* Cd4BeSe5 (I-4), substitutional Li impurity at the Cd site: ML-r2SCAN+rVV10 with HSE06 band edges (remark: further charges may be stable) transition level above valence band (0/-1) 0.15 eV
* amorphous (PbO)0.637(B2O3)0.25(HfO2)0.112: ML-r2SCAN with HSE06's shift (remark: a learned potential made the glass; this method failed a lab check) estimated Tauc gap 3.50 eV
* Mg3S2I2 (Pmn2_1): ML-r2SCAN+rVV10 (remark: without LO-TO splitting) highest zone-center phonon frequency 397 cm-1
* ZrNbGe (Pnma), (210) surface: an ML model of the study of adsorption in HSE06+D4 (starting from r2SCAN's structures) adsorption energy of H by HSE06+D4 -1.43 eV
* Pmc21 ScAlN2(010) [wurtzite (10-10)] on F-43m BN(110), fit 2: ML-r2SCAN+rVV10 with HSE06 band edges valence offset (film less substrate) 0.51 eV
* nickel(001) coating on MnP-type nickel germanide (210): ML-r2SCAN+rVV10 (remark: this method failed a lab check) work of separation 3.33 J/m²
* Ca3MgO4 (R-3m): ML-HSE06 estimated band gap 5.58 eV
* (0001) Mg2ZrCu9 surface (R-3m): ML-r2SCAN surface energy 1.48 J/m2
* Ba2Bi2O5 (P2_1/m): ML-HSE06 electronic permittivity 4.04
* lutetium oxide (110) (Ia-3)/aluminum tetraoxycarbide (110) (Cmc2_1) interface: ML-r2SCAN+rVV10 with HSE06 band edges valence offset (film less substrate) -0.52 eV
* Cr (Pm-3n), dilute S dopant: ML-r2SCAN heat of solution from its element 0.85 eV
* NbRu(111) (P4/mmm) on an aluminum phosphide (110) (F-43m) substrate: ML-r2SCAN+rVV10 (remark: this method failed a lab check) work of separation 3.03 J/m²
* amorphous Ni42Ti24Al24Li10 oxide: ML-r2SCAN+rVV10 (remark: a learned potential made the glass) density 4.15 g/cm³
* PbTiO3/LaInO3 on KTaO3(001): an ML model of a dielectric-dependent hybrid + SOC (remark: this method failed a lab check) hole barrier from the first layer into the second 0.94 eV
* BaPd2Se3 (P41212), neutral Se vacancy, Se-rich: ML-r2SCAN formation energy 2.26 eV
* NaBrS2·3H2O (P-1): ML-r2SCAN+rVV10 (remark: without LO-TO splitting) highest zone-center phonon frequency 3754 cm-1
* Na3P2H4 (P2_1/m): ML-r2SCAN estimated band gap 1.87 eV
* film of AuSn4(010) (Ccce) on hafnium triselenide (001) (P2_1/m): ML-r2SCAN+rVV10 with HSE06 band edges (remark: this method failed a lab check) electron barrier 0.25 eV
* Ni3Sb/H-terminated diamond(111) interface: ML-r2SCAN with HSE06 band edges (remark: this method failed a lab check) electron barrier 4.82 eV
* Gd4Ni2Si2Bi (Pnma): ML-r2SCAN shear modulus 40.5 GPa
* LiEu12O24 (P2/m): ML-r2SCAN+U estimated band gap 0.00 eV
* AlInP2(100) (P-4m2) [zincblende (110)]/Ag2BaS2(10-11) (P-3m1) interface: ML-r2SCAN+rVV10 with HSE06 band edges valence offset (film less substrate) 0.42 eV
* cesium chloride (110) (Pm-3m) on a tungsten diboride (0001) (P6_3/mmc) substrate: ML-r2SCAN+rVV10 (remark: this method failed a lab check) work of separation 0.73 J/m²
* gallium(010) coating on Zr-terminated orthorhombic perovskite-type calcium zirconate (010): ML-r2SCAN+rVV10 with HSE06 band edges electron barrier 2.04 eV